Predictions of a model fitted to DFT for materials that may not exist (not first-principles results).

Formula  Space group  System  Method  Remark  Result
GaSb/In0.25Al0.625Ga0.125As0.375Sb0.625 on In0.25Al0.75As(001)  -  -  ML-HSE06 + SOC  this method failed a lab check  conduction-band edge of In0.25Al0.625Ga0.125As0.375Sb0.625 above that of GaSb -0.01 eV
Tb3LuTi4V4As4N12  #1  -  ML-r2SCANh  -  formation energy per atom -1.44 eV/atom
TaNi2 (103) surface  #139  -  ML-r2SCAN+rVV10  -  E_vac − EF 4.73 eV
SrAg on top of a-ZrO2  -  -  ML-r²SCAN  a learned potential made the glass  unrelaxed Wad 2.42 J m-2
Ba2CuO3 (001) surface  #71  from the bulk band edges  ML-r²SCAN  -  ionization potential (IP) 2.14 eV
Ca3AlP3  #62  point defect Pr_Ca  ML-r2SCAN with HSE06 band edges  further charges may be stable; 4f levels left out  ε(+1/0) − Ev 1.52 eV
ML GeS/Ni (100)  -  -  ML-r2SCAN+rVV10  -  work per unit area to rigidly separate the interface 3.51 J m-2
Cu2NaO5  P-31m  -  ML-r²SCAN  -  estimated band gap 0.00 eV
Mg8Si18O41(BO3)2 (100) surface  #5  -  ML-r²SCAN  -  E_surf 1.24 J m-2
GaN (0001) contacted by Au3Cu  -  -  ML-r²SCAN  -  interfacial energy 1.23 J m-2
C8H8Cl2F2  #14  -  ML-HSE  -  estimated band gap 5.46 eV
SnGe7Te8  #160  point defect Cr_Sn  ML-r2SCAN+rVV10 with HSE06 band edges  further charges may be stable  ε(0/−1) − Ev 0.17 eV
amorphous In0.57Ga0.43Ox  -  -  ML-r2SCAN+rVV10  a learned potential made the glass  material density 6.25 g/cm³
Lu2Ni2Ga  #71  -  ML-r²SCAN  -  estimated band gap 0.00 eV
Re (0001) on a Mo-terminated A15-structured Mo3Si (001) substrate  -  -  ML-r2SCAN+rVV10  this method failed a lab check  ideal work of separation 4.53 J m-2
amorphous SiO2–HfO2 dielectric stack incorporating a layer of Nb–Tm–O with cation fractions of 50% Nb and 50% Tm  -  -  ML-r²SCAN  a learned potential made the glass; this method failed a lab check; the HfO2 is largely crystalline  gate threshold voltage shift -0.078 V
O in Cu at 750 K  -  -  ML-r²SCAN  -  free energy of solute segregation to grain boundaries -0.81 eV
Ag3Po  Pmmn  (010) surface  ML-r²SCAN  -  E_surf 0.36 J m-2
amorphous Co80B9Ir11  -  -  ML-r²SCAN  a learned potential made the glass; the modulus is about 15% above a fully relaxed glass's  modulus of elasticity in tension 159 GPa
amorphous B-C-H (29 at.% C and 7 at.% H, balance B, mass density 1.821 g cm⁻³)  -  -  ML-r2SCAN+rVV10  a learned potential made the glass  modulus of elasticity in tension 187 GPa
hexagonal WS2 (0001)/tetragonal Mo5Si3 (101)  -  -  ML-r2SCAN+rVV10  this method failed a lab check  ideal work of separation 1.19 J m-2
LiLa6Al3Se14  #143  point defect V_Se[0], Se-rich  ML-r²SCAN  -  energy of formation 3.40 eV
amorphous Si59Sr19Fe17Al5 oxynitride with 46% N  -  -  ML-r²SCAN  a learned potential made the glass  low-frequency dielectric constant 9.7
Hf3TiIn2Co2Pd14  Cmcm  -  ML-r²SCAN  -  B0 174 GPa